## HfO20Tc9 (P-1)
ML-HSE06 results
estimated bandgap energy: 1.6 eV

## Bi10Fe8O27 (Cm)
ML-r2SCAN+U results
hole effective mass: 3 mₑ

## BeO6P2 (C2/c), neutral V_P center, P-rich conditions
ML-r2SCAN results
E_f: 11.5 eV

## amorphous Ta79Ti11Nb10
ML-r2SCAN results
remark: a learned potential made the glass
formation energy: 0.2 eV per atom

## Te-As-Ge glass (13 at.% As and 5 at.% Ge, balance Te)
ML-r2SCAN+D3 results
remark: a learned potential made the glass
formation energy: 0.1 eV per atom

## Mg2O12Si5 (I222)
ML-r2SCAN results
hole effective mass: 10 mₑ

## V(110)–ML BiOCl interface
ML-r2SCAN+rVV10 results
Wad (unrelaxed): 2.6 J m⁻²

## AlV6Ni2O12 (Aem2), (110) surface, from the bulk band edges
ML-HSE06 results
ionization potential (IP): 4.9 eV

## non-crystalline Al-B-Co (24 at.% B and 24 at.% Co, balance Al)
ML-r2SCAN results
remark: a learned potential made the glass
density: 4.5 g/cc

## V3Bi on top of amorphous ZrO2, with 2 O/nm² at the interface
ML-r2SCAN results
remark: a learned potential made the glass; this method failed a lab check
effective work function (EWF): 4.0 eV

## LiInSn2As4 (I-4), (101) surface
ML-r2SCAN+rVV10 results
E_surf: 0.7 J m⁻²

## VGeCl (P-6m2), (10-10) surface
ML-r2SCAN results
E_surf: 0.3 J m⁻²